Estimates, from a fitted model

Columns: ML-estimated temperature of fusion [kelvins]; ML-estimated Debye temperature Θ_D [K]; ML-estimated bulk modulus [GPa]; ML-estimated volume per atom [Å³]; ML-estimated highest phonon frequency [cm⁻¹]
GeRh8Fe2: 1600 370 234 13.6 255
BePSe3: 1000 224 33.2 22 652
AgAl3P2Se2: 1500 311 70 22 466
BaAs2Cl12: 420 160 11.4 29 427
Ba0.39Zn0.61F2 (Fm-3m): 1200 330 68 13.8 492
Tl9Fe3HCl16: 620 143 21.2 28 484
Lu11Ga10: 1600 257 77 22 200
NiCd3F8: 1300 335 99 12.7 444